rhombohedral NiBr2 (0001) deposited on tetragonal CsAuCl3 (001) by ML-r2SCAN+rVV10 with HSE06 band edges -> ΔE_v (film relative to the substrate) -1.8 eV
triclinic In4Sn3O12 (01-1) deposited on cubic Ge (111) by ML-r2SCAN+rVV10 with HSE06 band edges -> ΔE_v (film relative to the substrate) -3.0 eV
perovskite YCrO3 (110) deposited on cubic Si (110) by ML-r2SCAN+rVV10 with HSE06 band edges -> ΔE_v (film relative to the substrate) -2.4 eV
tetragonal CuBSe2 (110) deposited on TiSi2-type RuAl2 (101), coincidence cell 2 by ML-r2SCAN+rVV10 with HSE06 band edges -> ΔE_v (film relative to the substrate) -1.0 eV
cubic GaAs (111)B deposited on hexagonal CdSe (11-20) by ML-r2SCAN+rVV10 with HSE06 band edges -> ΔE_v (film relative to the substrate) 0.9 eV
orthorhombic RbO (011) deposited on tetragonal MgF2 (100) by ML-r2SCAN+rVV10 with HSE06 band edges -> ΔE_v (film relative to the substrate) 7.0 eV
β-PbF2 (111) deposited on tetragonal MnO2 (100) by ML-r2SCAN+rVV10 with HSE06 band edges -> ΔE_v (film relative to the substrate) -0.3 eV
orthorhombic antiperovskite Sr3SiO (100) deposited on cubic BeSe (100) by ML-r2SCAN+rVV10 with HSE06 band edges -> ΔE_v (film relative to the substrate) 2.3 eV
β-Ba2TiO4 (010) deposited on rhombohedral Cs2O (0001) by ML-r2SCAN+rVV10 with HSE06 band edges -> ΔE_v (film relative to the substrate) -2.6 eV
I-42d AgAlTe2(101) on Fm-3m KCl(110), fit 2 by ML-r2SCAN+rVV10 with HSE06 band edges -> ΔE_v (film relative to the substrate) 3.1 eV
Fm-3m CeO2(111) on P63mc BeO(11-20) by ML-r2SCAN+rVV10 with HSE06 band edges -> ΔE_v (film relative to the substrate) 0.1 eV
cubic AlAs (110) deposited on cubic RbBr (100) by ML-r2SCAN+rVV10 with HSE06 band edges -> ΔE_v (film relative to the substrate) 1.9 eV